# Values estimated by a neural network for materials that may not exist (not calculations)

| Formula | Method | Remark | Ideal work of separation [J/m2] |
|---|---|---|---|
| double-layer ZrTaSe₄ | ML-r2SCAN+rVV10 | this method failed a lab check | 0.333 |
| double-layer ZrI₂ | ML-r2SCAN+rVV10 | this method failed a lab check | 0.250 |
| double-layer CoPtTe₄ | ML-r2SCAN+rVV10 | this method failed a lab check | 0.720 |
| 1T-Nb₂GaS₂ bilayer | ML-r2SCAN+rVV10 | this method failed a lab check | 0.418 |
| bilayer CdSeO3(H2O) | ML-r2SCAN+rVV10 | this method failed a lab check | 0.256 |
| double-layer Co₂As₄Te₃Cl₂ | ML-r2SCAN+rVV10 | this method failed a lab check | 0.335 |
| double-layer SnI₄O₁₂ | ML-r2SCAN+rVV10 | this method failed a lab check | 0.732 |
| double-layer CuTeBr | ML-r2SCAN+rVV10 | this method failed a lab check | 0.318 |